Estimates, from a fitted model

For each compound: ML-estimated fundamental band gap [electron volts]; ML-estimated Debye temperature Θ_D [K]; ML-estimated formation enthalpy [eV atom⁻¹]
O10RbSr2V3 | 2.91 322 -2.8
Ba4Ni4O16TiW2 | 2.73 391 -2.5
Rb1.56Ni0.5Ti7.5O16 | 2.61 529 -3.1
Cl18Mn6Na4Pb | 4.19 210 -1.7
CdGd2Se3Te | 1.72 184 -1.6
Ba4BrSb3Se8 | 1.47 185 -1.4
Cs2Pb0.8Pt0.2I6 | 1.46 96.8 -1.0
Te0.99Se0.01 | 0.35 152 -0.02